Machine-learning estimates for materials that may not exist

When Sb on In's site in GaIn4Sb5 [Imm2] is calculated with ML-HSE06 hybrid DFT (remark: further charges may be stable), the charge-state transition level (1+/0) referenced to the VBM is 0.44 eV.